Surrogate-model predictions

formula & space group & system & method & remark & result \\
\hline
4H-silicon carbide & P6$_{3}$mc, hexagonal & complex formed by a substitutional niobium impurity at the silicon site and a substitutional gold impurity at the carbon site & estimated DFT-HSE06 & shallow levels aren't counted & (0/-) level's depth below the conduction band minimum 1.36 eV \\
corundum (aluminum oxide) & - & complex formed by a substitutional zinc impurity at the aluminum site and a substitutional phosphorus impurity at the aluminum site & surrogate DFT-HSE06 & shallow levels aren't counted & (2+/+) level's depth below the conduction band minimum 7.92 eV \\